# A fitted model's guesses (not simulated directly)

We ran ML-r²SCAN+rVV10 on C20H10O18Dy2 (P-1, #2) and found that its bulk-to-shear modulus ratio is 2.29.
We ran ML-r²SCAN+rVV10 on ScSbS3 (P2_1/m, #11) and found that its average phonon frequency ⟨ω⟩ is 200 1/cm.
When K2Cd(N3)4 (C2/m, #12) is calculated with ML-DFT (r2SCAN), the VB1–VB2 splitting is 0.029 eV.
We ran ML-DFT (r2SCAN) on CuV2S4 (Imm2) and found that its vibrational contribution to the free energy at 200 K is 32.6 meV/atom.